Rough figures, taken from calculations and perturbed at random.

Approximate DFT-r2SCAN predicts the solute-vacancy binding energy (positive = attractive) for diffusion of the Ga_Ir-v_Ir complex in Ir to be about 0.16 eV.
Approximate DFT-r2SCAN trap level Et − Ev (4+/2+) for an oxygen divacancy (v_O–v_O) in rutile GeO₂ (remark: v_O–v_O(+4) may not be converged): about 0.31 eV.
Based on approximate HSE06 + SOC, the valence band offset (Al₀.₃₁₂₅Ga₀.₆₈₇₅As₀.₈₇₅P₀.₁₂₅ relative to Al₀.₂₅Ga₀.₇₅As) for an Al₀.₃₁₂₅Ga₀.₆₈₇₅As₀.₈₇₅P₀.₁₂₅/Al₀.₂₅Ga₀.₇₅As heterostructure, (110) orientation, at the in-plane lattice constant of GaAs is estimated at 0.0 eV.
This section concerns the Ge–Mg complex (Ge_Zr–Mg_Zr) in monoclinic ZrO₂, whose metastable trap level Et − Ev (2-/3-) in approximate DFT-r2SCAN is 3.7 eV.
The value we adopt for the approximate DFT-HSE06 segregation energy E_seg from the AlN interior of interfacial B occupying Al or Ga lattice sites in the AlN/GaN(0001) heterostructure (impurity sheet density 2.85×10¹⁴ cm⁻²) is -0.08 eV.
The predicted binding energy Eb (neutral defects, positive means attraction) for the Zr–Li complex (Zr_Hf–Liᵢ) in monoclinic HfO₂ (remark: some electrons of Zr_Hf–Li_i(0) may be the host's own), using approximate DFT-HSE06, is about 0.52 eV.
The predicted binding energy Eb (neutral defects, positive means attraction) for the B–Ge complex (B_Al–Ge_Al) in aluminum nitride AlN, using approximate DFT-HSE06, is about -0.10 eV.
